Surrogate-model predictions

With ML-estimated r²SCAN+rVV10, we obtain for a NdHg(110)/Ag2ZnSnS4(001) stack (remark: this method failed a lab check: work of separation) a work of interfacial separation of 1.66 J m⁻².
Calculations on an YCu5(10-10)/SrO(100) stack with ML-estimated r²SCAN+rVV10 (remark: this method failed a lab check: work of separation) yield a work of interfacial separation of 1.02 J m⁻².
Calculations on a Nb3B2(100)/Rh2P(110) stack with ML-estimated r²SCAN+rVV10 yield a work of interfacial separation of 4.1 J m⁻².
With ML-estimated r²SCAN+rVV10, we obtain for a Ru(10-10)/ZrSi2(001) stack a work of interfacial separation of 4.49 J m⁻².
Calculations on a MoC(11-20)/HfIr3(111) stack with ML-estimated r²SCAN+rVV10 yield a work of interfacial separation of 5.39 J m⁻².
With ML-estimated r²SCAN+rVV10, we obtain for an YGa2(0001)/rhombohedral Al2O3(0001) stack (remark: this method failed a lab check: work of separation) a work of interfacial separation of 2.08 J m⁻².
Calculations on a TaO2(100)/TaB(001) stack with ML-estimated r²SCAN+rVV10 yield a work of interfacial separation of 2.42 J m⁻².
With ML-estimated r²SCAN+rVV10, we obtain for a NiAl(110)/Ni2Si(001) stack a work of interfacial separation of 3.25 J m⁻².
With ML-estimated r²SCAN+rVV10, we obtain for a SiSe2(100)/BiNbO4(010) stack a work of interfacial separation of 0.18 J m⁻².
With ML-estimated r²SCAN+rVV10, we obtain for Cd(0001) on Ni2Si(101) (Co2Si structure) (remark: this method has passed no lab check, and failed one on pairs that react) a work of separation (WoS) of 2 J m⁻².
With ML-estimated r²SCAN+rVV10, we obtain for a KTaO3(110)/Cu3TaSe4(110) stack a work of interfacial separation of 0.92 J m⁻².
With ML-estimated r²SCAN+rVV10, we obtain for the Cu(001)/Mg-terminated MgB2(0001) interface (remark: this method has passed no lab check, and failed one on pairs that react) a work of separation (WoS) of 2.87 J m⁻².